# Values estimated by a neural network for materials that may not exist (not calculations)

Ba12VNi2Ag6 (Immm)
functional: ML-r²SCAN
ratio of bulk to shear moduli (K/G): 2.10

Ca2CoCu (P21/m)
functional: ML-r²SCAN
ratio of bulk to shear moduli (K/G): 1.89

Sc$_3$W$_3$ICl$_2$O$_{12}$ (P1, No. 1)
functional: ML-r²SCAN
ratio of bulk to shear moduli (K/G): 1.66

Sr$_2$Au$_3$Si (Cm, No. 8)
functional: ML-r²SCAN
ratio of bulk to shear moduli (K/G): 2.44

TlFeO(CO3) (P6_3)
functional: ML-r2SCAN+U
ratio of bulk to shear moduli (K/G): 2.04

WVTe$_2$S$_2$ (P$\bar{6}$m2, No. 187)
functional: ML-r2SCAN+rVV10
ratio of bulk to shear moduli (K/G): 1.50

CaSc8Sn3Pt6Au4 (Cmcm)
functional: ML-r²SCAN
ratio of bulk to shear moduli (K/G): 2.69

GeSiSe4 (P2221)
functional: ML-r2SCAN+rVV10
ratio of bulk to shear moduli (K/G): 1.65

YAlAs$_2$P$_2$ (C2/c, No. 15)
functional: ML-r²SCAN
ratio of bulk to shear moduli (K/G): 1.65

NdAl3In4O12 (Pnma)
functional: ML-r²SCAN
ratio of bulk to shear moduli (K/G): 2.05

MnFeIr3 (I4/mmm)
functional: ML-r²SCAN
ratio of bulk to shear moduli (K/G): 1.79

La$_7$Al$_6$Zn$_6$In$_3$Au$_3$ (I$\bar{4}$3m, No. 217)
functional: ML-r²SCAN
ratio of bulk to shear moduli (K/G): 1.84

Sr$_2$B$_{10}$IrPb$_4$Au (Pbam, No. 55)
functional: ML-r²SCAN
ratio of bulk to shear moduli (K/G): 1.68

CeY$_8$Al$_8$Fe$_5$Ag$_2$ (I4mm, No. 107)
functional: ML-r²SCAN
ratio of bulk to shear moduli (K/G): 1.85

YAg2Cu4 (I4/mmm)
functional: ML-r²SCAN
ratio of bulk to shear moduli (K/G): 3.55

Ca$_3$P$_3$S (R32, No. 155)
functional: ML-r²SCAN
ratio of bulk to shear moduli (K/G): 1.59